| Crystal | Method | Remark | Work of separation (WoS) [J m-2] |
|---|---|---|---|
| α-Pt₂Si (101)/tetragonal Ca₄As₂O (001) | ML-r²SCAN+rVV10 | this method failed a lab check | 1.52 |
| cubic AlP (110)/cubic GaSb (100) | ML-r²SCAN+rVV10 | this method failed a lab check | 0.84 |
| Pnnm FeP2(010) on P-4m2 Ga2AsP(112) [zincblende (110)], fit 4 | ML-r²SCAN+rVV10 | this method failed a lab check | 1.27 |
| hexagonal V₂AlC (0001)/hexagonal ZnO (112̄0) | ML-r²SCAN+rVV10 | this method failed a lab check | 3.26 |